Estimates, from a fitted model

For each compound: ML-estimated Debye temperature [K]; ML-estimated volume per atom [Å³]; ML-estimated thermal conductivity [W/m·K]
Bi1.85Pb0.15Pd | 155 25 14
La0.95Bi1.05S3 [C2/m, no. 12] | 234 25 0.68
Dy4MgPd | 188 27 1.2
Rh15Ir2Se15 | 270 17.0 5.1
SrN0.9Mn0.1Ge | 312 20 4.7
Ba0.2Sr0.8Si3 | 394 21 11
TaPt5 [P6/mmm, no. 191] | 265 15.3 19
NiIrIn5 | 243 20 27
Mg3Nb3Si2S9 | 407 18.2 2.6
CsSn2 | 137 41 0.9
AlCo6Si5 | 578 11.3 27
Hf2ZrCu4Gd4 | 204 22 10
YAl3Ru | 413 17.4 12
TaBCu3 | 346 11.7 23
NdSb0.79Te1.21 | 220 30 10
BaNi1.7Mn0.3As2 | 244 20 11